Estimates only: a machine-learned model predicted what each named method would give, and no value below is a calculation or measurement. Some random noise has been added.

The ML-predicted HSE06 result for the binding energy of a defect pair in InP with an interstitial vanadium atom next to one N atom in place of a host P atom (remark: all defects neutral) is about 1.6 eV.
When the nearest-neighbour pair of an added N atom on top of the layer and Re on the W sublattice in monolayer WS2 is treated with ML-predicted HSE06, the neutral complex binding energy is 0.28 eV.
Next is a pair of adjacent defects in β-Ga2O3 comprising Cr at an interstitial site and a single S interstitial, where ML-predicted HSE06 puts the pairing energy (isolated neutral defects minus neutral pair, positive if bound) at 3.5 eV.
The binding energy that ML-predicted HSE06 assigns to C at an interstitial site and As on the O sublattice side by side in rutile SnO2 (remark: all defects neutral) is about 1.3 eV.
Question: For ZnTe with S at an interstitial site sitting right next to Pd occupying one Zn site (remark: all defects neutral), what is the defect-defect binding energy in ML-predicted HSE06? Answer: 1.9 eV.
